Estimates only: a machine-learned model predicted what each named method would give, and no value below is a calculation or measurement. Some random noise has been added.

In the estimated DFT-HSE06 description of a cluster of three C substituted next to a vacancy in Ge (germanium) after capturing carbon at an interstitial site, the attachment energy (one extra neutral interstitial joining a neutral cluster, positive if bound) is 4.8 eV.
In this work, the binding energy (positive if they attract) (between neutral defects) for the Na_Ge–Al_Ge center in tetragonal GeO2 at the estimated DFT-HSE06 level is about -0.4 eV.
Result for the HfSi2 (C49)/Ge(110) heterointerface hosting bismuth substituting for Ge (remark: an idealized interface), estimated DFT-r2SCAN level, segregation energy per dopant atom: about -1.60 eV.
Estimated association energy (neutral defects, > 0 is attractive) for the Ga-W pair (Ga_Zn–Wᵢ) in TeZn (F-43m) (estimated DFT-HSE06): about 0.29 eV.
Applied to an overlayer of Os(0001) on C54-structured TiSi2(010) with 4.9 atoms/nm² of fluorine at the buried interface (remark: this method has passed no lab check, and failed one on pairs that react), estimated r2SCAN+rVV10 gives the relaxed work of separation (cost per unit area of detaching the film, with the impurity on the more favourable face) as 2.3 J/m2.
As for substitutional aluminum at the interface of Ni on SiGe(110) (remark: an idealized interface), the interface segregation energy (referenced to the dopant inside the semiconductor, negative if the best interface site attracts it) with estimated DFT-r2SCAN comes out at -0.81 eV.
For the segregation energy of an interstitial oxygen atom at the interface between a-ScTaO4 and SiGe(001) (remark: an idealized interface; a learned potential made the glass), estimated DFT-r2SCAN yields -0.65 eV.
[estimated DFT-r2SCAN] The segregation energy for one copper atom in an interstitial position at the interface of Ge(111) with an overlayer of Y3Si5 (remark: an idealized interface) is -1.08 eV.
Our estimated r2SCAN+rVV10 estimate of the work of separation for an interface holding oxygen at 5.3 atoms per nm² between Cr(110) and YSi(111) (remark: this method has passed no lab check, and failed one on pairs that react) is 2.2 J/m2.
For Cr on Zn's site next to interstitial C in zinc-blende ZnS (F-43m), the binding energy Eb (neutral pair from neutral constituents, positive means attraction) expected from estimated DFT-HSE06 is 3.7 eV.
For the full dissociation energy (cost of separating the cluster into a vacancy and individual dopants, all neutral) for a vacant site bordered by one Ge and three Zn in substitutional positions in Si (silicon), the estimated DFT-HSE06 value is 5.93 eV.
When Sn on a lattice site adjacent to a Pt interstitial in diamond cubic silicon (Fd-3m) is treated with estimated DFT-HSE06, the binding energy (positive if they attract) (between neutral defects) is 0.3 eV.
If estimated DFT-r2SCAN is used for substitutional bismuth at the plane of contact between Li and Ge(111) (remark: an idealized interface), the resulting segregation energy (minimum dopant energy over interface sites minus its energy within the semiconductor) is about -1.42 eV.
The estimated DFT-HSE06 number for the complex binding energy (neutral defects, positive = bound) of a platinum substitutional on aluminum neighboring a molybdenum interstitial defect in θ-alumina (C2/m, no. 12) is about 3.1 eV.
